Rough figures, taken from calculations and perturbed at random.

With approximate DFT-r2SCAN, the E_seg per defect for a Σ9(221) grain boundary in Cu with C at interstitial site 1, O at the loose substitutional site and S at the tight substitutional site is -0.87 eV.
For a system consisting of the Co Σ27(115) GB with B segregated to the small-volume substitutional site, the approximate LDA (VASP) E_seg per defect is about -2.1 eV.
For a system consisting of a Σ5(310) grain boundary in Mo with O in hole 1, the approximate r2SCAN (VASP, on a learned potential's structure, cutoff ev: 450, mesh ang: 32, semicore: True) E_seg per defect is -1.7 eV.
Result for the S-segregated Σ5(310) boundary in Cu (interstitial position 1), approximate r2SCAN (VASP, on a learned potential's structure, cutoff ev: 450, mesh ang: 32) level, E_seg per defect: about -0.73 eV.
[approximate r2SCAN (Ansatz, on a learned potential's structure, mesh ang: 32, spin orbit: True)] The E_seg per defect for a Σ3(112) CSL boundary in W hosting nitrogen in interstitial void no. 1 is about -2.0 eV.
When the C-decorated Σ11(113) Cu GB (interstitial positions 1 and 3 occupied, 4-fold cell) is treated with approximate DFT-r2SCAN, the E_seg per defect is -0.64 eV.
Note on a (20-23) grain boundary in Ru with interstitial O at site 3: E_seg per defect with approximate r2SCAN (Ansatz, on a learned potential's structure, grain ang: 16, mesh ang: 32) is -1.02 eV.
In the case of a Σ13(134) grain boundary in Ir with N at interstitial site 3, F at the roomy substitutional site and N at the tight substitutional site, the E_seg per defect from approximate DFT-r2SCAN is about -1.0 eV.
Going by approximate r2SCAN (Ansatz, on a learned potential's structure, mesh ang: 32), the E_seg per defect for a Σ13(134) GB in Rh containing an interstitial O impurity in cavity 2 should be about -1.01 eV.
This section concerns the Mo Σ27(552) GB with S segregated to the small-volume substitutional site, whose E_seg per defect in approximate DFT-r2SCAN is -2.6 eV.
Within approximate LDA (VASP, on a learned potential's structure, mesh ang: 32), the E_seg per defect for the Ir Σ11(113) GB with Si substituted at its most open site comes to -0.34 eV.
Estimated E_seg per defect for a Σ7 (123) boundary in iridium with chlorine replacing the host atom at its smallest-volume site (approximate r2SCAN (VASP, on a learned potential's structure, coarse mesh)): -2.35 eV.
Note on a (10-13) grain boundary in Ru with O in hole 1: E_seg per defect with approximate DFT-r2SCAN is about -1.41 eV.
